Q: What does ML-r²SCAN+rVV10 give for CuAu (001) [P4/mmm] grown on AgScSe₂ (101̄0) [P3̄m1] (remark: this method failed a lab check)?
A: The ideal work of separation (W_sep) is 1.78 J/m^2.

Task: estimate the ML-r²SCAN+rVV10 result for Zn₂SnO₄ (101) [Imma] [spinel (111)] grown on Cu₂O (110) [Pn3̄m] (remark: this method failed a lab check).
Answer: ideal work of separation (W_sep) 1.77 J/m^2

Q: What does ML-r²SCAN+rVV10 give for PtSi (101) [Pnma] grown on Bi₂SiO₅ (100) [Cmc2₁] (remark: this method failed a lab check)?
A: The ideal work of separation (W_sep) is 1.69 J/m^2.

Task: estimate the ML-r²SCAN+rVV10 result for ZnGeN₂ (010) [Pna2₁] grown on CsH (100) [Fm3̄m] (remark: this method failed a lab check).
Answer: ideal work of separation (W_sep) 1.01 J/m^2

Q: What does ML-r²SCAN+rVV10 give for ZnSb₂O₆ (100) [P4₂/mnm] grown on SrSe (100) [Fm3̄m] (remark: this method failed a lab check)?
A: The ideal work of separation (W_sep) is 0.91 J/m^2.

Q: What does ML-r²SCAN+rVV10 give for P-3m1 ZrS2(0001) on Fm-3m Cu(100) (remark: this method failed a lab check)?
A: The ideal work of separation (W_sep) is 1.30 J/m^2.

Task: estimate the ML-r²SCAN+rVV10 result for Nb₃B₄ (001) [Immm] grown on Ge (111) [Fd3̄m] (remark: this method failed a lab check).
Answer: ideal work of separation (W_sep) 3.15 J/m^2

Q: What does ML-r²SCAN+rVV10 give for CaF₂ (111) [Fm3̄m] grown on Cu (110) [Fm3̄m], fit 3 (remark: this method failed a lab check)?
A: The ideal work of separation (W_sep) is 0.66 J/m^2.

Task: estimate the ML-r²SCAN+rVV10 result for Hf (0001) [P6₃/mmc] grown on Nb₂GaC (0001) [P6₃/mmc] (remark: this method failed a lab check).
Answer: ideal work of separation (W_sep) 4.76 J/m^2

Q: What does ML-r²SCAN+rVV10 give for Ru (101̄0) [P6₃/mmc] grown on Ba₃P₂O₈ (0001) [R3̄m] (remark: this method failed a lab check)?
A: The ideal work of separation (W_sep) is 0.77 J/m^2.

Task: estimate the ML-r²SCAN+rVV10 result for CuNbO₃ (021) [C2/m] grown on GaAs (110) [F4̄3m] (remark: this method failed a lab check).
Answer: ideal work of separation (W_sep) 0.71 J/m^2

Q: What does ML-r²SCAN+rVV10 give for Ni₃S₂ (101̄1) [R32] grown on Na₃AgO₂ (001) [Ibam] (remark: this method failed a lab check)?
A: The ideal work of separation (W_sep) is 0.94 J/m^2.

Q: What does ML-r²SCAN+rVV10 give for Pnma MoO3(100) on Fm-3m Cu(110), fit 2 (remark: this method failed a lab check)?
A: The ideal work of separation (W_sep) is 1.27 J/m^2.

Q: What does ML-r²SCAN+rVV10 give for W₂C (010) [Pbcn] grown on SrHBr (001) [P4/nmm] (remark: this method failed a lab check)?
A: The ideal work of separation (W_sep) is 0.68 J/m^2.

Task: estimate the ML-r²SCAN+rVV10 result for TiSb₂ (101) [I4/mcm] grown on Cu₂ZnSnS₄ (001) [I4̄], fit 2 (remark: this method failed a lab check).
Answer: ideal work of separation (W_sep) 1.33 J/m^2

Task: estimate the ML-r²SCAN+rVV10 result for Amm2 BaTiO3(100) on P4mm BaTiO3(110) (remark: this method failed a lab check).
Answer: ideal work of separation (W_sep) 1.73 J/m^2